Estimates, from a fitted model

For each compound: ML-estimated band gap [electronvolts]; ML-estimated Debye θ [K]
Sr1.5Ba0.5In2O5 | 3.30 341
Y4ZrTe4O4 | 0.86 263
Ag2Ba2PAs | 0.90 241
Ga3K9P8O29 | 6.40 368
KCu2Cl3 | 3.98 178
GeS0.31Se0.69 | 1.30 232
monoclinic Bi3InSn1.6Ge0.4Se8 (C2/m) | 0.66 175
Cu2Pb2Sr3S2O5 | 1.54 278
HoNaSe2 | 3.11 246
In1.8Ag0.1Se2.9 | 1.44 179
Hf0.97Y0.03O2 | 5.89 473
Zr3Dy2K2O10 | 4.96 497
Co9La12Sb2O24 | 1.38 346
AgGa0.61In0.39Se2 | 1.56 186
K2Cd2.4Mg0.6Te4 | 2.20 147
V2LaYO8 | 3.45 406